Calculated results with some random noise added

With approximate DFT-HSE06, we obtain for a Mn dopant on a Ga site paired with a N interstitial (Mn_Ga–N_i) in hexagonal GaN a complex binding energy (Mn_Ga (q = 0) + N_i (q = +1) ⇌ (Mn_Ga-N_i) (q = +1), positive = bound) of 0.85 eV. Calculations on interstitial F (F_i) diffusion in diamond-cubic Si in Fd-3m, #227 (q=-1) with approximate DFT-r2SCAN yield a 3D migration barrier of 0.45 eV. With approximate DFT-HSE06, we obtain for La on Zr's site next to a vacancy of O in monoclinic ZrO2 in P21/c a complex binding energy (La_Zr (q = -1) + V_O (q = +1) ⇌ (La_Zr-V_O) (q = 0), positive = bound) of 1.02 eV. Calculations on interstitial Ta (Ta_i) diffusion in zincblende TeZn in F-43m, #216 (q=+2, unpaired electrons: 3) with approximate DFT-HSE06 (remark: The search reached its limit of time before it had tried every likely hop, so a lower path is likelier than usual; If the spin changes on the way, to 1 unpaired electrons, the barrier in r2SCAN could be as low as 1.74 eV) yield a 3D migration barrier of 2.72 eV. Calculations on interstitial Ge (Ge_i) diffusion in bixbyite In2O3 in Ia-3, #206 (q=+4) with approximate DFT-r2SCAN (remark: r2SCAN's barrier changed by -0.67 eV from the smaller supercell to the larger, so it may not be converged in the cell's size) yield a 3D migration barrier of 0.99 eV. Calculations on Al on C's site next to Mg on C's site in C in Fd-3m with approximate DFT-HSE06 yield a complex binding energy (neutral pair from neutral constituents, positive = bound) of 4.37 eV. With approximate DFT-HSE06, we obtain for a B dopant on an Al site paired with a B dopant on an Al site (B_Al–B_Al) in wurtzite AlN (remark: some electrons of B_Al–B_Al(-2) may be the host's own) a (0/−2) charge transition level above the VBM of 4.99 eV. With approximate DFT-HSE06, we obtain for migration of the W_Hf–V_Hf pair in monoclinic HfO2 in P2_1/c, #14 (q=-2) (remark: The r2SCAN search in the smaller supercell gave a path whose top lies 0.2 eV above this path's highest saddle in that same cell) a migration energy along [0 0 1] of 3.52 eV. With approximate DFT-r2SCAN, we obtain for migration of the As_Te–V_Te pair in zincblende CdTe in F-43m, #216 (q=+1) a 3D migration barrier of 2 eV. Calculations on a B dopant on a Si site paired with a C dopant on a N site (B_Si–C_N) in beta-N4Si3 in P6_3/m, #176 with approximate DFT-HSE06 yield a (0/−1) charge transition level above the VBM of 1.89 eV. With approximate DFT-HSE06, we obtain for a Sc dopant on a Si site paired with a vanadium dopant on a Si site in 4H-CSi in P6_3mc, #186 a (+1/0) charge transition level above the VBM of 0.24 eV. Calculations on a boron–nitrogen divacancy (V_B–V_N) in h-BN with approximate DFT-HSE06 (remark: v_B can rearrange into a lower defect) yield a complex binding energy (V_B (q = -1) + V_N (q = +1) ⇌ (V_B-V_N) (q = 0), positive = bound) of 4.45 eV.